Surrogate-model predictions for materials that may not exist

Task: estimate the ML-DFT-r2SCAN result for tetragonal Ca1 Cu2 O4 Y1 (No. 139).
Answer: heat of formation -2.23 eV per atom

Q: What does ML-DFT-r2SCAN give for monoclinic F8 In1 Rh2 Te1 (No. 5)?
A: The heat of formation is -1.90 eV per atom.